rhenium(0001) bonded to aluminum phosphate (10−12) (berlinite type) by ML-r²SCAN+rVV10 with HSE06 band edges -> Schottky barrier to the conduction band 2.86 eV
molybdenum(110) bonded to Ti-terminated calcium titanate (010) (orthorhombic perovskite type) by ML-r²SCAN+rVV10 with HSE06 band edges -> Schottky barrier to the conduction band 0.30 eV
vanadium(110) bonded to yttrium fluoride (001) (β-YF3 type) by ML-r²SCAN+rVV10 with HSE06 band edges -> Schottky barrier to the conduction band 3.39 eV
CuAu(101) on AlN(10−10) (wurtzite structure) by ML-r²SCAN+rVV10 with HSE06 band edges -> Schottky barrier to the conduction band 3.32 eV